A fitted model's guesses (not calculations)

[ML-HSE06] Cs8ZnCd3SiPb3O16 [P-1, #2], O_i center (remark: further charges may be stable): transition level above valence band (+1/0) = 0.84 eV